Machine-learning estimates, not calculations

Task: estimate the ML-predicted HSE06 result for a defect pair of a boron atom occupying a tungsten lattice site and a lithium atom occupying a tungsten lattice site (BW–LiW) in 2H-tungsten disulfide (P63/mmc, #194).
Answer: pairing energy (positive if bound) for Fermi level at the conduction band minimum -1.62 eV

Q: What does ML-HSE06 give for a defect pair of a chromium interstitial and a hydrogen interstitial (Cr_{i}–H_{i}) in IGZO (InGaZnO4) (P2/m, #10) (alloy in an ordered configuration)?
A: The pairing energy (positive if bound) for (Cr_{i}-H_{i})^•••• from Cr_{i}^••• + H_{i}^• is -0.83 eV.

Task: estimate the surrogate HSE06 result for a defect pair of a calcium atom occupying a silicon lattice site and a zirconium atom occupying a silicon lattice site (CaSi–ZrSi) in low quartz (silica).
Answer: pairing energy (positive if bound) for (Ca_{Si}-Zr_{Si})′′ from Ca_{Si}′′ + Zr_{Si}^× 0 eV

Task: estimate the ML-predicted HSE06 result for a defect pair of a tin atom occupying a gallium lattice site and a nickel interstitial (Sn_{Ga}–Ni_{i}) in gallium phosphide (GaP).
Answer: pairing energy (positive if bound) for (Sn_{Ga}-Ni_{i})^• from Sn_{Ga}^• + Ni_{i}^× 0.05 eV

Q: What does surrogate HSE06 give for Ba on Zr's site next to Fe on Zr's site in monoclinic ZrO2 (P21/c)?
A: The pairing energy (positive if bound) for neutral pair from neutral constituents is 1.13 eV.

Task: estimate the estimated HSE06 result for a defect pair of a zinc atom occupying a zirconium lattice site and a zinc atom occupying a zirconium lattice site (ZnZr–ZnZr) in HZO (HfZrO4) (Pc, #7) (alloy in an ordered configuration).
Answer: pairing energy (positive if bound) for (Zn_{Zr}-Zn_{Zr})^× from Zn_{Zr}^× + Zn_{Zr}^× 1.32 eV

Task: estimate the surrogate HSE06 result for a defect pair of a lithium atom occupying a hafnium lattice site and a lithium atom occupying a hafnium lattice site (LiHf–LiHf) in m-hafnium oxide.
Answer: pairing energy (positive if bound) for neutral pair from neutral constituents 1.27 eV

Q: What does ML-predicted HSE06 give for a defect pair of a copper atom occupying a gallium lattice site and a molybdenum atom occupying a gallium lattice site (CuGa–MoGa) in monoclinic gallium oxide?
A: The pairing energy (positive if bound) for (Cu_{Ga}-Mo_{Ga})^× from Cu_{Ga}′ + Mo_{Ga}^• is 1.06 eV.